1. Cr3Ge on GaP(110): ML-r2SCAN interfacial energy per unit area (γ$_{int}$) 1.60 J/m2
2. amorphous Sr$_x$Mg$_{1-x}$O (x = 0.7)/Si gate stack: ML-r2SCAN with hybrid band edges (remark: a learned potential made the glass; this method failed a lab check) barrier height for electrons going from Si to Sr$_{0.7}$Mg$_{0.3}$O$_1$ 1.13 eV
3. Y$_2$MoO$_6$ (100) [C2/c] covered by Cr$_2$AlC (0001) [P6$_3$/mmc]: ML-r2SCAN+rVV10 (remark: this method failed a lab check) interfacial work of separation 2.18 J/m2
4. Cs$_2$UO$_2$(P$_2$O$_7$) (Pmmn), lithium in an interstitial position: ML-r2SCAN with HSE06 band edges (remark: further charges may be stable) (+1/0) charge transition level above the VBM 3.23 eV
5. NbPd$_2$Au (Pmmn): ML-r2SCAN ħω_p 3.95 eV
6. K$_4$NdDy$_3$S$_8$ (R$\bar{3}$m): ML-r2SCAN+rVV10 electron effective mass m* 0.57 m0
7. film of Ba$_3$In$_2$O$_6$ (001) [I4/mmm] on Pb$_2$ZrTiO$_6$ (100) [I4mm] [perovskite (110)]: ML-r2SCAN+rVV10 with HSE06 band edges barrier height for holes going from Ba$_3$In$_2$O$_6$ to Pb$_2$ZrTiO$_6$ -0.32 eV
8. Np$_2$Pt$_2$Pb (P4/mbm): ML-r2SCAN ħω_p 2.43 eV
9. Fm-3m Pd(100) on Ia-3 Tm2O3(110): ML-r2SCAN+rVV10 with HSE06 band edges (remark: this method failed a lab check; 4f levels left out) n-type barrier height 2.88 eV
10. TiC (100) [Fm$\bar{3}$m] covered by RbCaF$_3$ (100) [Pm$\bar{3}$m], coincidence cell 2: ML-r2SCAN+rVV10 (remark: this method failed a lab check) interfacial work of separation 0.72 J/m2
11. Ti$_4$Mg (103) (Imma): ML-PBEsol E$_{vac}$ − E$_F$ 3.74 eV
12. Ag$_2$CdSiTeS$_3$ (Cm), lanthanum atom occupying a silver lattice site: an ML model of the study of a defect (r2SCAN, against HSE06's band edges) (remark: further charges may be stable) defect formation energy at mid-gap under the most favorable growth conditions 2.35 eV
13. Ba5Cr2In2N5 (Cmce): ML-r2SCAN E$_{form}$ -0.80 eV/atom
14. Pt3Pd on amorphous HfSiO4: ML-r2SCAN (remark: a learned potential made the glass) unrelaxed work of adhesion 0.76 J/m2
15. Ba$_4$SbH$_5$ (Immm): ML-r2SCAN+rVV10 incompressibility 28.1 GPa
16. tetragonal sodium uranium fluoride Na2UF8 (I4/mmm): ML-r2SCAN static k value 6.22
17. Zn0.6875Cd0.3125S0.8125Te0.1875/ZnSe0.5Te0.5 on ZnSe(110): ML-HSE06+SOC (remark: this method failed a lab check) barrier height for electrons going from Zn$_{0.6875}$Cd$_{0.3125}$S$_{0.8125}$Te$_{0.1875}$ to ZnSe$_{0.5}$Te$_{0.5}$ 0.60 eV
18. KTaO$_3$–LaScO$_3$ heterointerface, coherently strained to (001)-oriented SrHf$_{0.5}$Sn$_{0.5}$O$_3$: an ML model of a dielectric-dependent hybrid+SOC (remark: this method failed a lab check) barrier height for holes going from KTaO$_3$ to LaScO$_3$ 0.09 eV
19. MoB on 3C-SiC(110): ML-r2SCAN interfacial energy per unit area (γ$_{int}$) 2.69 J/m2
20. Ti$_7$TaN$_8$ (Fm$\bar{3}$m): ML-r2SCAN direction-averaged coefficient of linear thermal expansion (CLTE) at room temperature 7.5 ×10⁻⁶ K⁻¹
21. Nb$_4$N$_5$ contact on GaP (100): ML-r2SCAN with HSE06 band edges (remark: this method failed a lab check) n-type barrier height 1.25 eV
22. amorphous Sr43Si43Al14 oxynitride with 40% N: ML-r2SCAN (remark: a learned potential made the glass) predicted band gap (tail states included) 2.78 eV
23. Bi4Se5Te (P21/m): ML-r2SCAN+rVV10 incompressibility 30.2 GPa
24. In$_x$Al$_{1-x}$As (x = 0.25)–Hg$_{0.5625}$Cd$_{0.4375}$S$_{0.4375}$Se$_{0.5625}$ heterointerface, coherently strained to (001)-oriented Zn$_{0.625}$Cd$_{0.375}$Se: ML-HSE06+SOC (remark: this method failed a lab check) barrier height for electrons going from In$_{0.25}$Al$_{0.75}$As to Hg$_{0.5625}$Cd$_{0.4375}$S$_{0.4375}$Se$_{0.5625}$ -1.43 eV